Na₂Al₂SeS₃ (No. 5), point defect Al_S, in the growth that favours it most; ML-r2SCAN with HSE06 band edges (remark: further charges may be stable); defect formation energy at mid-gap: 3.25 eV
sodium selenide (No. 225), point defect Mg_Na, in the growth that favours it most; ML-r2SCAN+rVV10 with HSE06 band edges (remark: further charges may be stable); defect formation energy at mid-gap: -0.58 eV
Nd₄Hf₃O₁₂ (No. 2), substitutional vanadium on the Hf site, in the growth that favours it most; ML-r2SCAN with HSE06 band edges (remark: further charges may be stable); defect formation energy at mid-gap: 1.09 eV
CaBi₆V₄O₂₀ (No. 2), point defect Sn_Bi, in the growth that favours it most; ML-r2SCAN with HSE06 band edges (remark: further charges may be stable); defect formation energy at mid-gap: 1.08 eV
Ge₂As₂Se₅ (No. 164), point defect Hᵢ; an ML model of the study of a defect (r2SCAN+rVV10, against HSE06's band edges) (remark: further charges may be stable); defect formation energy E_f (E_F at midgap, most favorable chemical potentials): 1.14 eV
titanium dioxide (No. 60), point defect N_O, in the growth that favours it most; ML-r2SCAN with HSE06 band edges (remark: further charges may be stable); defect formation energy at mid-gap: 2.14 eV
Ag₂CuAsO₄ (No. 1), point defect Hᵢ; an ML model of the study of a defect (r2SCAN, against HSE06's band edges) (remark: further charges may be stable); defect formation energy E_f (E_F at midgap, most favorable chemical potentials): 0.74 eV
AgCuCdSiS₄ (No. 82), point defect Tiᵢ, in the growth that favours it most; ML-r2SCAN with HSE06 band edges (remark: further charges may be stable); defect formation energy at mid-gap: 3.62 eV
cerium oxychloride (No. 129), point defect O_Cl, in the growth that favours it most; ML-r2SCAN with HSE06 band edges (remark: further charges may be stable); defect formation energy at mid-gap: 1.21 eV
Al₄SiO₈ (No. 12), point defect C_O, in the growth that favours it most; ML-r2SCAN with HSE06 band edges (remark: further charges may be stable); defect formation energy at mid-gap: 4.27 eV
LuGaTeO₆ (No. 163), point defect Ga_Te, in the growth that favours it most; ML-r2SCAN with HSE06 band edges (remark: further charges may be stable); defect formation energy at mid-gap: 3.97 eV
SrGeWO6 (P312), W on Ge's site, in the growth that favours it most; ML-r2SCAN with HSE06 band edges (remark: further charges may be stable); defect formation energy at mid-gap: -1.48 eV
tungsten sulfoselenide (No. 160), point defect v_Se, in the growth that favours it most; ML-r2SCAN+rVV10 with HSE06 band edges (remark: further charges may be stable); defect formation energy at mid-gap: 1.84 eV
CuBO₂ (No. 122), point defect Si_B, in the growth that favours it most; ML-r2SCAN with HSE06 band edges (remark: further charges may be stable); defect formation energy at mid-gap: 1.74 eV
K₂Zn(H₂P₂O₇)₂·2H₂O (No. 2), point defect Fe_Zn, in the growth that favours it most; ML-r2SCAN with HSE06 band edges (remark: further charges may be stable); defect formation energy at mid-gap: 0.36 eV
As4S3 (Pnma), interstitial Ir; an ML model of the study of a defect (r2SCAN+rVV10, against HSE06's band edges) (remark: further charges may be stable); defect formation energy E_f (E_F at midgap, most favorable chemical potentials): 3.18 eV
Al₅P₃Se₃ (No. 25), point defect Se_P, in the growth that favours it most; ML-r2SCAN with HSE06 band edges (remark: further charges may be stable); defect formation energy at mid-gap: 0.29 eV
SrS2F10 (C2/c), Bi on S's site, in the growth that favours it most; ML-r2SCAN+rVV10 with HSE06 band edges (remark: further charges may be stable); defect formation energy at mid-gap: 1.68 eV
Ba4SiS6 (R-3c), La on Ba's site; an ML model of the study of a defect (r2SCAN, against HSE06's band edges, with one trapped carrier's self-interaction removed) (remark: further charges may be stable); defect formation energy E_f (E_F at midgap, most favorable chemical potentials): -0.19 eV
stannite CZTS, point defect Sb_Sn, in the growth that favours it most; ML-r2SCAN with HSE06 band edges (remark: further charges may be stable); defect formation energy at mid-gap: 0.96 eV
Th₂Se₅ (No. 60), point defect Br_Se, in the growth that favours it most; ML-r2SCAN with HSE06 band edges (remark: further charges may be stable); defect formation energy at mid-gap: 1.00 eV
MgBe₂Te₃ (No. 9), point defect Te_Be, in the growth that favours it most; ML-r2SCAN+rVV10 with HSE06 band edges (remark: further charges may be stable); defect formation energy at mid-gap: 2.12 eV
NdTaO4 (I41/amd), interstitial Cd, in the growth that favours it most; ML-r2SCAN with HSE06 band edges (remark: further charges may be stable); defect formation energy at mid-gap: 1.49 eV
SrY₂Si₂O₇F₂ (No. 2), point defect O_F, in the growth that favours it most; ML-r2SCAN with HSE06 band edges (remark: further charges may be stable); defect formation energy at mid-gap: 0.21 eV